Surrogate-model predictions for materials that may not exist (not first-principles results).

Lu2Au3Al5 (space group Cmc21, no. 36) by ML-r2SCAN => maximum plasma energy ħω_p 5.0 eV
Co4ScBe5 (space group P4/mmm, no. 123) by ML-r2SCAN => maximum plasma energy ħω_p 4.0 eV
ScZrCu6 (space group Pmm2, no. 25) by ML-r2SCAN => maximum plasma energy ħω_p 4.8 eV
Fe2Cu2Al7 (space group I4/mmm, no. 139) by ML-r2SCAN => maximum plasma energy ħω_p 4.0 eV
Co3Ni3Pt (space group P63/m, no. 176) by ML-r2SCAN => maximum plasma energy ħω_p 5.3 eV
La2NiIr3Sb4 (space group P-4m2, no. 115) by ML-r2SCAN => maximum plasma energy ħω_p 4.0 eV
Ca6MnCrB3Se (space group Cm, no. 8) by ML-r2SCAN+rVV10 => maximum plasma energy ħω_p 2.4 eV
Ba2Mg4Ir3Ga (space group P21/m) by ML-r2SCAN => maximum plasma energy ħω_p 3.3 eV
Ti3Be3Co4P2Pd (space group I-4m2, no. 119) by ML-r2SCAN => maximum plasma energy ħω_p 2.8 eV
Rb5TeO6 (space group C2/m, no. 12) by ML-r2SCAN => maximum plasma energy ħω_p 0.6 eV
Zn2Ag3Au2 (space group C2/m, no. 12) by ML-r2SCAN => maximum plasma energy ħω_p 8.0 eV
CaAgAuP (space group P4/nmm, no. 129) by ML-r2SCAN => maximum plasma energy ħω_p 5.0 eV
Nb12ZnSn3 (space group Pmmm, no. 47) by ML-r2SCAN => maximum plasma energy ħω_p 3.1 eV
La2Rh3IrAs4 (space group P-4m2, no. 115) by ML-r2SCAN => maximum plasma energy ħω_p 3.6 eV
TmCuSn (space group P63/mmc, no. 194) by ML-r2SCAN => maximum plasma energy ħω_p 3.7 eV
Ba2CaGa (space group Pnma, no. 62) by ML-r2SCAN => maximum plasma energy ħω_p 1.0 eV